However they are worded, all statements below give machine-learned estimates of the named method's results, not calculations or measurements. Some random noise has been added.

Based on ML-predicted r2SCAN, the relaxed work of adhesion for an interface holding B at a dose of 1.4e15 cm^-2 between Rh(111) and MnP-type PtSi(011) (remark: not checked against measurements) is estimated at about 2.1 J/m².
ML-predicted r2SCAN | the Tl(0001)/B-ended aluminium diboride-type TaB2(0001) interface with 8.1 S atoms per square nanometre (remark: not checked against measurements) | work of separation | 0.5 J/m2
Within the ML-predicted r2SCAN approximation, the relaxed adhesion energy (work per area to split the interface, minimized over which surface keeps the impurity) for a film of Rh(111) on monoclinic tungsten trioxide-type WO3(010) with an amount of Si equivalent to 1/3 ML at the interface (remark: not checked against measurements) takes the value 1.21 J/m².
ML-predicted r2SCAN+rVV10 predicts the relaxed film-substrate work of separation for Cu3Au(111) bonded to VB(101) (CrB structure) with C at a dose of 3.0e14 cm^-2 in between (remark: this method has passed no lab check, and failed one on pairs that react) to be 3.0 J/m2.
Going by ML-predicted r2SCAN, the relaxed work of separation (impurity left on the energetically preferred surface) for the interface between Ir(111) and rock salt-type VN(001) containing an amount of Cl equivalent to 0.57 ML (remark: not checked against measurements) should be 0.8 J/m2.
We report the ML-predicted r2SCAN+rVV10 relaxed interfacial work of separation for the Ag(111)-on-rutile-type TiO2(110) interface carrying 1/2 ML of S (remark: this method failed a lab check: a work of adhesion's change between two substrates) as 0.51 J/m2.
